Surrogate-model predictions

zinc-blende ZnTe, mobile interstitial N [+1]; ML-HSE06; migration barrier: 0.95 eV
α-SnO (space group P4/nmm), B on Sn's site next to interstitial F; ML-predicted HSE06; pair binding energy (B_Sn(+1) + F_i(0) → B_Sn–F_i(+1)): 0.72 eV
baddeleyite (ZrO2), complex of substitutional Li on the Zr site and a single As atom replacing Zr at nearest-neighbour separation; ML-predicted HSE06; binding energy for As_Zr(-3) + Li_Zr(-3) → As_Zr–Li_Zr(-6): -1.1 eV
monoclinic HfO2 (space group P21/c), B on Hf's site next to Li on Hf's site; ML-predicted HSE06 (remark: shallow levels aren't counted); transition level above valence band (+1/0): 0.69 eV
hexagonal BN, first-neighbour pair formed by one O atom in place of a host N atom and a single Cl atom replacing N; ML-estimated HSE06; binding energy (positive if they attract) (Cl_N(0) + O_N(0) → Cl_N–O_N(0)): 1.1 eV
4H-SiC, lithium in an interstitial position complexed with a vanadium substitutional on silicon; ML-estimated HSE06; Eb for vanadium_Si^{+} + Li_i^{+} → (vanadium_Si-Li_i)^{2+} (energy cost of separating the pair): 0.08 eV
diamond, interstitial Li in the first coordination shell of interstitial Cu; ML-HSE06 (remark: shallow levels aren't counted); energy of the +1/0 transition above the valence band top: 2.76 eV
beta-Si3N4, C-on-Si substitution and Te occupying one N site side by side; ML-estimated HSE06 (remark: shallow levels aren't counted); ε(+3/+2) − E_V: 0.26 eV